{"compound": "melt-quenched amorphous SiO₂–Ta₂O₅–La₂O₃ (68.4 mol% SiO₂, 26.3 mol% Ta₂O₅, 5.3 mol% La₂O₃)", "method": "ML-hybrid DFT (HSE06)", "remark": "a learned potential made the glass", "estimated gap with tail states [eV]": 5.13}